ML estimates for known or invented materials (not simulated directly):

Crystal  Symmetry  Functional  RPBE Ead(CO) [eV]
MoAs2(1 0 0) surface  Pm-3m  ML-RPBE  -0.7